Machine-learning estimates, not calculations

* Re(0001) on a Sr-ended SrHfO3(010) (orthorhombic perovskite structure) substrate: ML-r2SCAN+rVV10 (remark: this method failed a lab check: a work of adhesion's change between two substrates) ideal work of separation (W_sep) 0.98 J/m²
* Cu2CdSiSe4(010) (Pmn21) covered by Sc5Ge3(0001) (P63/mcm): ML-r2SCAN+rVV10 (remark: this method failed a lab check: work of separation) separation work 1.87 J/m²